{"formula": "C₂ONCl", "sg": "#2", "xc": "ML-HSE06", "estimated band gap E_g [eV]": 3.96}
{"formula": "ordered LuZn₀.₅Cd₀.₅H₂O₄", "sg": "#10", "xc": "ML-GW (G0W0@r2SCAN)", "estimated band gap E_g [eV]": 4.93}